Surrogate-model predictions for possibly hypothetical materials.

ML-r2SCAN+U gives Li2Mn6O9 (C2/m) a shear modulus of 66 GPa. ML-r²SCAN gives Gd₄Ti₂TeMoO₁₆ (0 1 1) (P1, triclinic) a surface formation energy of 1.0 J/m2. ML-HSE06 gives Na_Lu in NaLuCd₂Te₄ (P3̄m1, trigonal) (remark: further charges may be stable) a (+1/0) donor level above the valence band of 0.1 eV. ML-r2SCAN+rVV10 predicts that Im-3m Fe(110) on Fm-3m Au(111) (remark: this method failed a lab check) has an interfacial work of separation of 3.5 J/m2.